According to ML-r²SCAN, a dilute Ti solute in In (I4/mmm) has a heat of solution ΔH_sol from the pure element of 0.3 eV.

According to ML-r²SCAN, an isolated Ba impurity in beta-W has a heat of solution ΔH_sol from the pure element of 7.4 eV.